Mn4Nb7Cu (space group P-3m1)
functional: ML-r2SCAN, quasi-harmonic to first order
α<sub>V</sub>/3 at 300 K (r2SCAN): 9 ×10⁻⁶ K⁻¹

K3LiAl4Te8 (space group P-4)
functional: ML-r2SCAN
bulk modulus K: 21 GPa